{"formula": "InGa2S4", "sg": "Imm2", "xc": "ML-r2SCAN+rVV10", "formation energy [eV per atom]": -0.76}